Machine-learning estimates, not calculations

4H-SiC, complex of Be at a site normally held by Si and Sn substituting for C at nearest-neighbour separation by surrogate HSE06 → binding energy when E_F lies at the conduction band's bottom 0.93 eV